At the ML-r2SCAN+rVV10 level, Fm-3m Al(111) on P63/mmc SrAgP(0001) shows a shortest distance across of 2.88 Å.

According to ML-r2SCAN+rVV10, Fe$_{2}$B(101) [I4/mcm]/Ca$_{2}$V$_{2}$O$_{7}$(101) [P$\bar{1}$] has a shortest distance across of 1.81 Å.

According to ML-r2SCAN+rVV10, Ru(10$\bar{1}$0) [P6$_{3}$/mmc]/Al$_{2}$TiO$_{5}$(010) [Cmcm] has a shortest distance across of 2.06 Å.

At the ML-r2SCAN+rVV10 level, MgO$_{2}$H$_{2}$(0001) [P$\bar{3}$m1]/CuAlS$_{2}$(101) [I$\bar{4}$2d] shows a shortest distance across of 2.21 Å.